Q: What does ML-r2SCAN give for Zr4VGa4Ni2Pt (R-3m)?
A: The estimated E_g is 0.0 eV.

Q: What does ML-r2SCAN give for C4 Ge1 Sc6 (Cmcm)?
A: The estimated E_g is 0.0 eV.

Q: What does ML-r2SCAN give for Cu2 H12 Li4 Ni1 Pd1 (R-3m)?
A: The estimated E_g is 0.0 eV.

Q: What does ML-r2SCAN+U+rVV10 give for FePO2F4 (P1)?
A: The estimated E_g is 3.1 eV.